Q: What does ML-DFT (r2SCAN) give for MgUB<sub>2</sub>O<sub>7</sub> (Pccn, No. 56)?
A: The bulk modulus is 82 GPa.

Q: What does ML-r2SCAN+rVV10 give for AcTi<sub>2</sub>Nb<sub>5</sub>Se<sub>10</sub>S<sub>6</sub> (P1, No. 1)?
A: The bulk modulus is 38.1 GPa.

Task: estimate the ML-r2SCAN with HSE06 band edges result for substitutional Ni on the Ag site (Ni<sub>Ag</sub>) in La<sub>3</sub>AgSiS<sub>7</sub> (P6<sub>3</sub>, No. 173) (in the growth environment that most promotes this defect) (remark: further charges may be stable).
Answer: formation energy with Fermi level in mid gap 0.21 eV

Q: What does ML-DFT (r2SCAN) give for a crystalline HfScN<sub>2</sub> gate electrode on amorphous Al<sub>2</sub>O<sub>3</sub> (remark: a learned potential made the glass; this method failed a lab check)?
A: The effective work function is 3.46 eV.

Task: estimate the ML-DFT (r2SCAN) result for a Hf<sub>3</sub>Nb gate electrode on amorphous Al<sub>2</sub>O<sub>3</sub>, with 4.5 O/nm² at the interface (remark: a learned potential made the glass).
Answer: unrelaxed work of separation 2.92 J/m²

Q: What does ML-r2SCAN with HSE06's shift give for amorphous Ga<sub>0.65</sub>Y<sub>0.22</sub>Hf<sub>0.13</sub>O<sub>x</sub>N<sub>y</sub> (N/(N+O) = 0.38) (remark: a learned potential made the glass; this method failed a lab check)?
A: The estimated Tauc gap is 3.29 eV.

Q: What does ML-r2SCAN0 give for Ba2Hg(BO3)2 (C2/m) (remark: without LO-TO splitting)?
A: The highest zone-center phonon frequency is 1346 cm⁻¹.

Task: estimate the ML-HSEsol result for Sr<sub>6</sub>Ca<sub>2</sub>MgSn<sub>3</sub>Te<sub>12</sub> (Cm, No. 8).
Answer: static dielectric constant 33.1

Task: estimate the ML-DFT (r2SCAN) result for a (001)-oriented Ti<sub>4</sub>NbPt<sub>5</sub> surface (P4/mmm, No. 123).
Answer: surface energy 2.30 J/m²

Q: What does ML-DFT (r2SCAN) give for amorphous Sr<sub>0.44</sub>Zr<sub>0.44</sub>Hf<sub>0.12</sub>O<sub>1.56</sub> (remark: a learned potential made the glass)?
A: The static dielectric constant is 17.2.

Q: What does ML-r2SCAN+rVV10 with HSE06 band edges give for the hexagonal MoS<sub>2</sub>(0001)/Mg<sub>3</sub>BN<sub>3</sub>(10-10) heterojunction?
A: The valence offset (film less substrate) is -0.38 eV.

Q: What does ML-r2SCAN with HSE06 band edges give for substitutional O on the F site (O<sub>F</sub>) in LaF<sub>3</sub> (Pnma, No. 62) (in the growth environment that most promotes this defect) (remark: further charges may be stable)?
A: The formation energy with Fermi level in mid gap is 0.60 eV.

Task: estimate the ML-DFT (PBEsol) result for LaCu5Al2 (I4/mmm).
Answer: resistivity at 300 K 19.0 μΩ cm

Task: estimate the ML-r2SCAN+rVV10 result for Sr<sub>14</sub>HfHg<sub>14</sub>TeN<sub>8</sub> (R-3m, No. 166).
Answer: formation energy -0.80 eV per atom

Task: estimate the ML-DFT (r2SCAN) result for a (0001)-oriented Mo<sub>4</sub>GeB<sub>4</sub>N surface (P6<sub>3</sub>/mmc, No. 194).
Answer: surface energy 1.76 J/m²

Task: estimate the ML-DFT (r2SCAN) result for YTa<sub>6</sub>C<sub>3</sub>S<sub>6</sub> (C2/m, No. 12).
Answer: formation energy -1.22 eV per atom

Task: estimate the ML-DFT (r2SCAN) result for an AlCa gate electrode on amorphous SiO<sub>2</sub> (remark: a learned potential made the glass).
Answer: unrelaxed work of separation 2.19 J/m²

Q: What does ML-r2SCAN with HSE06 band edges give for substitutional La on the Ca site (La<sub>Ca</sub>) in CaAl<sub>2</sub>O(BO<sub>3</sub>)<sub>2</sub> (R-3c, No. 167) (remark: further charges may be stable)?
A: The transition level above valence band (+1/0) is 5.81 eV.

Task: estimate the ML-DFT (r2SCAN) result for triclinic AlP2Zn (P-1).
Answer: shear modulus 38.2 GPa

Task: estimate the ML-r2SCAN with HSE06 band edges result for substitutional Y on the Ag site (Y<sub>Ag</sub>) in AgInW<sub>2</sub>O<sub>8</sub> (P2/c, No. 13) (remark: further charges may be stable).
Answer: transition level above valence band (+1/0) 3.00 eV

Q: What does ML-DFT (r2SCAN) give for AsON (Cc, No. 9)?
A: The mean lattice thermal conductivity with one isotope of each element at 300 K by the Boltzmann equation in r2SCAN is 10.3 W/(m K).

Q: What does ML-DFT (r2SCAN) give for a crystalline Mo<sub>3</sub>HfN<sub>4</sub> gate electrode on amorphous ZrO<sub>2</sub> (remark: a learned potential made the glass; this method failed a lab check)?
A: The effective work function is 3.67 eV.

Task: estimate the ML-r2SCAN with HSE06 band edges result for the interface between VCoSi and CdZnTe<sub>2</sub>(001) (remark: this method failed a lab check).
Answer: electron barrier 0.86 eV

Task: estimate the ML-DFT (r2SCAN) result for In<sub>4</sub>BiAu<sub>3</sub>S<sub>8</sub>O<sub>24</sub> (P-1, No. 2).
Answer: formation energy -1.21 eV per atom

Q: What does ML-DFT (r2SCAN) give for a (101)-oriented K<sub>2</sub>GaBO<sub>4</sub> surface (I-4, No. 82) (from the bulk band edges)?
A: The ionization potential is 4.52 eV.

Task: estimate the ML-DFT (r2SCAN) result for a (021)-oriented Mg<sub>2</sub>Cd<sub>2</sub>TeSe<sub>3</sub> surface (C2, No. 5).
Answer: ionization potential 6.08 eV

Task: estimate the ML-r2SCAN+rVV10 with HSE06 band edges result for Pm-3m PdCu3(111) on P63/mmc WS2(0001) (remark: this method failed a lab check).
Answer: electron barrier 0.59 eV

Task: estimate the ML-r2SCAN on a learned potential's paths result for V<sub>O</sub> migration in Be<sub>7</sub>SrTi<sub>8</sub>O<sub>24</sub> (I4mm, No. 107) (ion charge: -2, path: the easiest).
Answer: migration barrier 0.91 eV

Task: estimate the ML model of a dielectric-dependent hybrid with spin–orbit coupling result for β-Al1.25In0.5Ga0.25O3/β-Al0.75In0.25GaO3 on β-Al0.5In0.5GaO3(001) (remark: this method failed a lab check).
Answer: electron barrier from the first layer into the second -0.06 eV

Q: What does ML-DFT (r2SCAN) give for the (131) surface of HfAlGe (Cmcm)?
A: The surface energy is 1.40 J/m².

Q: What does ML-hybrid DFT (HSE06) give for Cu on Ga's site in CuGa3As2Se2 (P-4m2) (remark: further charges may be stable)?
A: The transition level above valence band (0/-1) is 0.01 eV.

Task: estimate the ML-DFT (r2SCAN) result for Y<sub>2</sub>Ga<sub>3</sub>SbPd<sub>8</sub> (Cmce, No. 64).
Answer: resistivity at 300 K 39.9 μΩ cm